Estimates, from a fitted model

ML-estimated volume per atom [Å^3]
PH5AuC5FO, 11.8
CaPd2H2O6, 10.5
InFe21B20, 8.6
Y0.9Sc0.1N, 14.1
GdRu2CP, 14.7
AgH5C9O2F, 10.8
Cu2H6Fe5CMo3O21, 11.2
C10Br5O3, 18.0
Rb2As4Zn4O15 (C2/c), 15.9
TiFeNiPt, 13.3
YbLiV2O7 (P21/c), 13.0
Li2Ca2Pr3As5, 24
SrTb2NiO5, 13.2
CuCr4O7, 10.1
ZrVBN (Fm-3m), 10.7
Zn(BH4)2, 10.4
Tl2SnMo3O12, 16.5
ReO4Br6, 26
TlAs3Se5, 26
MgP2H8CN2O5, 9.5
YB4ClO8, 11.8
C2H2.95Li0.05O2, 9.2
NaH4BrO2, 13.1
Ga2Bi4Sr4S13, 25
MnH12C4N10F5, 9.8
Nd5Ni21B4 (P6/mmm), 13.1
P0.15Li0.85Mg2In, 21
Li2KGaS3, 21
V7Co, 13.3
Li2FeBO4 (P21/c), 9.5
SrH7C2AsO8, 10.3
SrAg0.95Co0.05Sb, 28